ML estimates (not calculations)

## scandium trialuminide (111) on top of Sr-ended strontium zirconate (101)
ML-r2SCAN+rVV10 results
remark: this method failed a lab check
work of separation: 1.12 J/m²